* amorphous As23Ge24S36Te17: ML-HSE06 (remark: a learned potential made the glass) estimated band gap excluding tail states 1.91 eV
* Si0.78Mg0.14Y0.08O1.047N0.516 glass: ML-HSE06 (remark: a learned potential made the glass) estimated electronic gap counting tail states 4.53 eV
* Si0.38Sc0.38Al0.24O1.048N0.428 glass: ML-r²SCAN (remark: a learned potential made the glass) estimated electronic gap counting tail states 3.19 eV
* amorphous Si53Sr34Mg13 oxynitride with 14% N: ML-HSE06 (remark: a learned potential made the glass) estimated electronic gap counting tail states 4.44 eV
* amorphous Si55La41Ti4 oxynitride with 34% N: ML-r²SCAN (remark: a learned potential made the glass) estimated electronic gap counting tail states 2.80 eV
* Si18As23Sb14Te7S38 glass: ML-r2SCAN+D3 (remark: a learned potential made the glass) estimated band gap excluding tail states 1.71 eV
* In32Se68 glass: ML-r2SCAN+D3 (remark: a learned potential made the glass) estimated band gap excluding tail states 1.42 eV
* Ge5As17Sb13S65 glass: ML-r2SCAN+D3 (remark: a learned potential made the glass) estimated band gap excluding tail states 2.02 eV
* amorphous Ge74Y26 oxynitride with 5% N: ML-HSE06 (remark: a learned potential made the glass) estimated electronic gap counting tail states 4.34 eV
* amorphous Ge32Sb15S24Se29: ML-r2SCAN+D3 (remark: a learned potential made the glass) estimated band gap excluding tail states 1.52 eV
* amorphous Si64Y23Sr13 oxide: ML-r²SCAN (remark: a learned potential made the glass) estimated electronic gap counting tail states 4.62 eV
* amorphous As24S76: ML-HSE06 (remark: a learned potential made the glass) estimated band gap excluding tail states 2.86 eV
* amorphous Sc73La23As4 oxide: ML-HSE06 (remark: a learned potential made the glass) estimated electronic gap counting tail states 4.91 eV
* Ge0.55Al0.29Y0.16O1.291N0.323 glass: ML-HSE06 (remark: a learned potential made the glass) estimated electronic gap counting tail states 4.00 eV
* Ge16Se8S76 glass: ML-HSE06 (remark: a learned potential made the glass) estimated band gap excluding tail states 3.12 eV
* amorphous La43As32Ta25 oxide: ML-r²SCAN (remark: a learned potential made the glass) estimated electronic gap counting tail states 3.94 eV
* amorphous Al51Ga49 oxide: ML-r²SCAN (remark: a learned potential made the glass) estimated electronic gap counting tail states 3.53 eV
* 36.9La2O3-58.2SiO2-5Sc2O3 glass (mol%): ML-HSE06 (remark: a learned potential made the glass) estimated electronic gap counting tail states 5.61 eV
* Ga17As28Se55 glass: ML-r2SCAN+D3 (remark: a learned potential made the glass) estimated band gap excluding tail states 1.63 eV
* 71.8SiO2-13.5Al2O3-12.8La2O3-1.9Sc2O3 glass (mol%): ML-r²SCAN (remark: a learned potential made the glass) estimated electronic gap counting tail states 4.40 eV
* Ta8Ge13As12Se67 glass: ML-r2SCAN+D3 (remark: a learned potential made the glass) estimated band gap excluding tail states 1.71 eV
* amorphous Si55Y28Al17 oxide: ML-HSE06 (remark: a learned potential made the glass) estimated electronic gap counting tail states 5.78 eV
* Ge34Si9As14Se43 glass: ML-r2SCAN+D3 (remark: a learned potential made the glass) estimated band gap excluding tail states 1.46 eV
* Sc0.61Si0.39O1.254N0.294 glass: ML-r²SCAN (remark: a learned potential made the glass) estimated electronic gap counting tail states 3.35 eV
* amorphous S76La17Ti7 oxide: ML-r²SCAN (remark: a learned potential made the glass) estimated electronic gap counting tail states 3.19 eV
* amorphous Al54Mg30Ta16 oxide: ML-r²SCAN (remark: a learned potential made the glass) estimated electronic gap counting tail states 4.03 eV
* Si12As37Sb20Te31 glass: ML-r2SCAN+D3 (remark: a learned potential made the glass) estimated band gap excluding tail states 1.13 eV
* Al0.63Si0.37O1.562N0.082 glass: ML-r²SCAN (remark: a learned potential made the glass) estimated electronic gap counting tail states 3.92 eV
* amorphous As58Y28Ta14 oxide: ML-HSE06 (remark: a learned potential made the glass) estimated electronic gap counting tail states 4.77 eV
* amorphous As17Ga8Ge8Te67: ML-r2SCAN+D3 (remark: a learned potential made the glass) estimated band gap excluding tail states 0.98 eV
* As12Sb3Se85 glass: ML-r2SCAN+D3 (remark: a learned potential made the glass) estimated band gap excluding tail states 1.53 eV
* amorphous La56Ge44 oxynitride with 20% N: ML-r²SCAN (remark: a learned potential made the glass) estimated electronic gap counting tail states 3.15 eV